Learned estimates of DFT results (not first-principles results):

Calculations on AlPSe3O (P1) with ML-HSE06 yield a birefringence δ of 0.22.
With ML-r2SCAN+rVV10, we obtain for the Ba-Sn-Ca compound Ba2Sn3Ca2 (C2/m) an average speed of sound of 2.3 km/s.
With ML-r2SCAN, we obtain for Mg5Al2Sn3Ir3Pd (Cm) an imaginary part of the interband dielectric function at 1.5 eV of 18.
Calculations on SrAlO(AsO4) (C2/c) with ML-r2SCAN+rVV10 yield a predicted V(∂Eg^dir/∂V) of -3.7 eV.